Estimates for ideal, clean interfaces

[ML-r2SCAN+rVV10] Pt3Sn(111)/Ni2Si(101) (remark: this method has passed no lab check, and failed one on pairs that react): work of separation = 3.36 J/m²
[ML-r2SCAN+rVV10] P-62m TaN(10-11) on Pmc21 AlGaN2(100) [wurtzite (11-20)] (remark: this method failed a lab check: work of separation): work of separation = 2.43 J/m²
[ML-r2SCAN+rVV10] V5Si3(101) on an IrO2(101) substrate: work of separation = 4.96 J/m²
[ML-r2SCAN+rVV10] Pm-3m LaB6(111) on P63/mmc Ti3SiC2(0001): work of separation = 3.6 J/m²